The following values are all machine-learning estimates of the named functional's results, rather than calculations or measurements. Some random noise has been added.

Applied to TiO2-ended cubic perovskite-type BaTiO3(001) covered first with C at 5.0 atoms per nm² and then with Ni(001) (remark: this method failed a lab check: a work of adhesion's change between two substrates), ML-predicted r2SCAN+rVV10 gives the impurity-modified work of separation as about 1.3 J/m².
According to ML-predicted r2SCAN, the best-site segregation energy for the amorphous Sc0.9Al0.1O1.5/Si(001) interface with Cu at an interstitial site (remark: an idealized interface; a learned potential made the glass) equals about -0.92 eV.
We report the ML-predicted r2SCAN+rVV10 work of separation for Mo2C(111) (ζ-Fe2N structure) coated with NiAl(110), with Al at a coverage of 1/4 ML at the boundary (remark: this method has passed no lab check, and failed one on pairs that react) as 2.9 J/m2.
Evaluating the segregation energy (energy change on moving the dopant from inside the semiconductor to its most stable interface site) for an interface between RhGa and Si(111) containing Sb substituting for Si (remark: an idealized interface) with ML-predicted r2SCAN gives about -1.1 eV.
In this work, the binding energy for a pair of adjacent defects in ZnSe (F-43m) comprising the H_Se substitutional defect and Sc at an interstitial site (remark: all defects neutral) at the ML-predicted HSE06 level is 2.0 eV.
The ML-predicted r2SCAN number for the dopant segregation energy (best interface site relative to the semiconductor interior, negative if the interface is preferred) of an interstitial Ag atom at the plane of contact between Sn (white tin) and Si(110) (remark: an idealized interface) is -2.7 eV.
System: interstitial Co as a nearest neighbour of the Mn_i defect in 3C-SiC; functional: ML-predicted HSE06; defect binding energy (pair and separate parts all uncharged, positive means bound): about 2.40 eV.
Property: work of adhesion (energy per area to part the interface into relaxed surfaces, leaving the impurity where the energy is lower); system: the Ni(001)-on-Ta-ended TaN(0001) (ε-TaN structure) interface carrying C at 0.20 monolayer coverage (remark: not checked against measurements); ML-predicted r2SCAN value: about 5.27 J/m2.
ML-predicted r2SCAN+rVV10 | the Pb(111)/B-ended VB2(0001) (aluminium diboride structure) interface with 5.8 atoms/nm² of Cl (remark: this method has passed no lab check, and failed one on pairs that react) | work of adhesion (energy per area to part the interface into relaxed surfaces, leaving the impurity where the energy is lower) | 0.6 J/m2
If you need the defect-pair binding energy for the Ru_Ge substitutional defect and one H atom in an interstitial position in adjacent positions in the SiGe, ordered as zinc blende (the real alloy is random) lattice (remark: all defects neutral), ML-predicted HSE06 gives about 2.2 eV.
The predicted neutral complex binding energy for the S-on-Ge substitution with Sn on the Ge sublattice as its nearest neighbour in Ge, using ML-predicted HSE06, is about 0.52 eV.
Next is a film of AgMg(110) on TiSi-ended Mn5Si3-type Ti5Si3(10-11) with 8.2e14 P atoms per square centimetre at the interface (remark: this method has passed no lab check, and failed one on pairs that react), where ML-predicted r2SCAN+rVV10 puts the work of adhesion (energy per area to part the interface into relaxed surfaces, leaving the impurity where the energy is lower) at about 1.5 J/m².
System: the Ru(0001)/La2SiO5(-101) (X1 oxyorthosilicate structure) stack with an amount of Mg equivalent to 3/4 ML between the layers (remark: this method failed a lab check: a work of adhesion's change between two substrates); functional: ML-predicted r2SCAN+rVV10; relaxed work of separation: 1.02 J/m².
Modelling Ga substituting for Si adjacent to one Pd atom in place of a host Si atom in SiGe, ordered as zinc blende (the real alloy is random) (remark: all defects neutral) with ML-predicted HSE06, one finds that the defect-pair binding energy is 0.11 eV.
Going by ML-predicted r2SCAN, the bulk-to-interface transfer energy (dopant energy at the best interface site minus that in the semiconductor) for interstitial Fe at the interface of ErBi on Si(111) (remark: an idealized interface) should be about -1.66 eV.
